1. Re₃Tl deposited on amorphous Al₂O₃: ML-r²SCAN (remark: a learned potential made the glass; this method failed a lab check) effective work function of the metal on the dielectric 4.23 eV
2. crystalline Ru₃Hf deposited on amorphous ZrO₂, interfacial oxygen 4.5 nm⁻²: ML-r²SCAN (remark: a learned potential made the glass; this method failed a lab check) effective work function of the metal on the dielectric 4.26 eV
3. Mg₃Os deposited on amorphous ZrO₂, interfacial oxygen 2 nm⁻²: ML-r²SCAN (remark: a learned potential made the glass; this method failed a lab check) effective work function of the metal on the dielectric 3.52 eV
4. crystalline MoZrN₂ deposited on amorphous Al₂O₃: ML-r²SCAN (remark: a learned potential made the glass; this method failed a lab check) effective work function of the metal on the dielectric 3.31 eV
5. Ru3Nb on amorphous HfO2 with 4.5 O/nm² between them: ML-r²SCAN (remark: a learned potential made the glass; this method failed a lab check) effective work function of the metal on the dielectric 4.57 eV
6. crystalline Tc deposited on amorphous ZrO₂: ML-r²SCAN (remark: a learned potential made the glass; this method failed a lab check) effective work function of the metal on the dielectric 4.24 eV
7. AuOs on amorphous HfSiO4: ML-r²SCAN (remark: a learned potential made the glass; this method failed a lab check) effective work function of the metal on the dielectric 4.86 eV
8. largely disordered Hf₃Pd deposited on amorphous ZrO₂, interfacial oxygen 7 nm⁻²: ML-r²SCAN (remark: a learned potential made the glass; this method failed a lab check) effective work function of the metal on the dielectric 3.54 eV